Approximate values from a learned model for known or invented materials (not simulated directly).

[ML-r2SCAN] tetragonal MnNi14Al in No. 123: bulk modulus K = 203 GPa